Approximate values from a learned model (not calculations).

ML-r2SCAN+rVV10 run on Ge2In2Y5(100) surface [Cmce, No. 64] finished: E_vac − E_F = 4.28 eV
ML-r2SCAN run on Fe3Mn(0001) surface [P-6m2, No. 187] finished: E_vac − E_F = 4.62 eV